{"formula": "Fe9Hf2In", "sg": "R-3m, rhombohedral", "xc": "ML-r²SCAN", "crystallographic density Dx [g/cm³]": 9.7}
{"formula": "PtNb12Ge3", "sg": "P4/mmm, tetragonal", "xc": "ML-r²SCAN", "C13 [GPa]": 133}
{"formula": "N12H18O2", "sg": "P-1", "xc": "ML-r²SCAN+rVV10", "n-type DOS effective mass [m_0]": 5.8}
{"formula": "Cmc21 BaMgF4(010) on P42/mnm Bi2MgO6(100)", "xc": "ML-r²SCAN+rVV10 with HSE06 band edges", "conduction band offset Ec(BaMgF4) − Ec(Bi2MgO6) [eV]": 5.98}